Calculated results with some random noise added

monoclinic HfO2 [P21/c], F at a site normally held by O as a nearest neighbour of one Zr atom in place of a host Hf atom by approximate HSE06 -> ε(0/-1) above the valence band maximum 5.26 eV